Estimated by a model fitted to DFT

monoclinic HfO2, Ba on Hf's site next to interstitial N by surrogate HSE06 (remark: shallow levels aren't counted) -> transition level for +1/0 relative to the VBM 1.65 eV